Neural-network predictions for possibly hypothetical materials (not simulated directly).

Calculations on NiIn2SbO6 (R3) with ML-r2SCAN meta-GGA yield a colour CIELAB (L*) of 39.0. With ML-r2SCAN meta-GGA, we obtain for RuIn40Mn7Ca8 (P-421m) a colour CIELAB (L*) of 85.6. Calculations on Er10Sc3Ga7P2Ru3 (Cmmm) with ML-r2SCAN meta-GGA yield a colour CIELAB (L*) of 76.2. With ML-r2SCAN meta-GGA, we obtain for SnPdSm (Pnma) a colour CIELAB (L*) of 71.2. With ML-r2SCAN meta-GGA, we obtain for CoPt2Se4 (Fd-3m) a colour CIELAB (L*) of 75.4. Calculations on Au5RuBi2 (Pbam) with ML-r2SCAN meta-GGA yield a colour CIELAB (L*) of 81.9. Calculations on LaAlGe (lanthanum aluminum germanide) (Imm2) with ML-r2SCAN meta-GGA yield a colour CIELAB (L*) of 73.7. With ML-r2SCAN meta-GGA, we obtain for Ba2Ni2Sc (Immm) a colour CIELAB (L*) of 77.3. Calculations on GaIr3 (P63/mmc) with ML-r2SCAN meta-GGA yield a colour CIELAB (L*) of 83.4. Calculations on Zn4PtMg (F-43m) with ML-r2SCAN meta-GGA yield a colour CIELAB (L*) of 81.8. Calculations on Ni15Bi2Sb3Pt4 (I4/mmm) with ML-r2SCAN meta-GGA yield a colour CIELAB (L*) of 81.7. Calculations on Ir8ScCa8Ba3 (R-3m) with ML-r2SCAN meta-GGA yield a colour CIELAB (L*) of 75.3.